Machine-learning estimates, not calculations

When a complex of interstitial Ni and Se at a substitutional site (Ni_i–Se_Ge) in Ge-I is calculated with estimated HSE06 hybrid DFT (remark: shallow levels aren't counted), the transition level above valence band (+2/+1) is 0.62 eV.
We ran ML-predicted HSE06 hybrid DFT on a complex of Ga-site W and O-site Se (W_Ga–Se_O) in InGaZnO4 (P2/m, monoclinic) (an ordered alloy) (remark: shallow levels aren't counted) and found that its transition level above valence band (+2/+1) is 2.52 eV.
We ran ML-predicted HSE06 hybrid DFT on C on B's site next to F on N's site in h-BN (P63/mmc) (remark: shallow levels aren't counted) and found that its transition level above valence band (+3/+2) is 0.72 eV.
We ran ML-HSE06 hybrid DFT on a complex of Ga-site Ti and Ga-site Mo (Ti_Ga–Mo_Ga) in wurtzite GaN (P6_3mc, hexagonal) (remark: shallow levels aren't counted) and found that its transition level above valence band (+2/+1) is 1.99 eV.
We ran estimated HSE06 hybrid DFT on In on C's site next to interstitial Cl in C (Fd-3m) (remark: shallow levels aren't counted) and found that its transition level above valence band (+2/+1) is 0.05 eV.
When a complex of Ga-site Mo and O-site Cl (Mo_Ga–Cl_O) in beta-Ga2O3 is calculated with surrogate HSE06 hybrid DFT (remark: shallow levels aren't counted), the transition level above valence band (+3/+2) is 1.59 eV.
When a complex of O-site N and Hf-site As (N_O–As_Hf) in ferroelectric orthorhombic HfO2 is calculated with surrogate HSE06 hybrid DFT (remark: shallow levels aren't counted), the transition level above valence band (+4/+2) is 1.66 eV.
We ran surrogate HSE06 hybrid DFT on a complex of N-site P and Al-site Mg (P_N–Mg_Al) in wurtzite AlN (remark: shallow levels aren't counted) and found that its transition level above valence band (+5/+4) is 0.28 eV.
We ran ML-predicted HSE06 hybrid DFT on a complex of interstitial vanadium and In-site Ti in bixbyite In2O3 (Ia-3, cubic) (remark: shallow levels aren't counted) and found that its transition level above valence band (+4/+3) is 1.75 eV.
When a complex of interstitial Cu and O-site N (Cu_i–N_O) in α-quartz SiO2 (P3_221, trigonal) is calculated with ML-predicted HSE06 hybrid DFT (remark: shallow levels aren't counted), the transition level above valence band (0/-2) is 6.98 eV.
We ran ML-predicted HSE06 hybrid DFT on a complex of interstitial Ni and interstitial Fe (Ni_i–Fe_i) in diamond cubic Si (remark: shallow levels aren't counted) and found that its transition level above valence band (+1/0) is 0.74 eV.
When a complex of interstitial H and Si-site Cd (H_i–Cd_Si) in β-Si3N4 is calculated with ML-HSE06 hybrid DFT (remark: shallow levels aren't counted), the transition level above valence band (0/-1) is 0.91 eV.